Estimates for ideal, clean interfaces

- LaTe(100) grown on MnF₂(100): ML-r2SCAN+rVV10 (remark: this method failed a lab check: work of separation) work of separation 1.07 J/m²
- Al(111) on Ti-ended Ti2SnC(0001) (211 MAX structure): ML-r2SCAN+rVV10 (remark: this method has passed no lab check, and failed one on pairs that react) work of separation 3.69 J/m²
- TiSi₂(010) (Cmcm) grown on CdCN₂(01-12): ML-r2SCAN+rVV10 (remark: this method failed a lab check: work of separation) work of separation 1.69 J/m²
- Pbcm CaNb2O4(010) on R-3 CaPdF6(11-20): ML-r2SCAN+rVV10 work of separation 3.22 J/m²
- ThNi₂(0001) grown on Ca(111): ML-r2SCAN+rVV10 work of separation 3.14 J/m²
- Nb₂Se(100) grown on Hf(10-11): ML-r2SCAN+rVV10 work of separation 2.92 J/m²
- TaTe₄(100) grown on Nb(100): ML-r2SCAN+rVV10 work of separation 2.86 J/m²
- body-centered cubic W(110) grown on PdHg(101): ML-r2SCAN+rVV10 work of separation 3.46 J/m²
- LiH(100) grown on InS(100): ML-r2SCAN+rVV10 work of separation 0.4 J/m²
- NbP(101) grown on Ti₃AlC(110): ML-r2SCAN+rVV10 work of separation 4.65 J/m²
- Pd₂Si(10-10) grown on Pm(0001): ML-r2SCAN+rVV10 work of separation 3.58 J/m²
- La(111) on top of Si₃N₄(10−10) (β-silicon nitride type): ML-r2SCAN+rVV10 (remark: this method failed its lab check) work of separation 2.61 J/m²
- Au(111) on top of HfO₂(101) (tetragonal zirconia type): ML-r2SCAN+rVV10 (remark: this method failed a lab check: a work of adhesion's change between two substrates) work of separation 0.71 J/m²
- P6/mmm ScB2(11-20) on F-43m BeS(100): ML-r2SCAN+rVV10 (remark: this method failed a lab check: work of separation) work of separation 1.71 J/m²
- Ni(111) on top of Mg-ended cubic perovskite-structured KMgF₃(001): ML-r2SCAN+rVV10 (remark: this method failed a lab check: a work of adhesion's change between two substrates) work of separation 0.59 J/m²
- YPd₃(100) grown on SrMg(100): ML-r2SCAN+rVV10 work of separation 3.32 J/m²
- MnAl(001) grown on Sc₃InN(111): ML-r2SCAN+rVV10 work of separation 2.89 J/m²
- Zr₃Te(110) grown on Rb₂S(110): ML-r2SCAN+rVV10 (remark: this method failed a lab check: work of separation) work of separation 1.12 J/m²
- Mo₃Ge(100) grown on NaH(100): ML-r2SCAN+rVV10 (remark: this method failed a lab check: work of separation) work of separation 1.33 J/m²
- I4/mmm In(101) on Pnnm NiSb2(110): ML-r2SCAN+rVV10 work of separation 1.53 J/m²
- Bi₄Se₃(0001) grown on YbSi₂(11-21): ML-r2SCAN+rVV10 work of separation 0.85 J/m²
- F-43m BP(110) on C2/c Y2SiO5(20-1): ML-r2SCAN+rVV10 work of separation 1.45 J/m²
- A15 W(110) grown on LiNbO₂(0001): ML-r2SCAN+rVV10 (remark: this method failed a lab check: work of separation) work of separation 1.3 J/m²
- LiO(10-10) grown on CuSbS₂(001): ML-r2SCAN+rVV10 work of separation 0.37 J/m²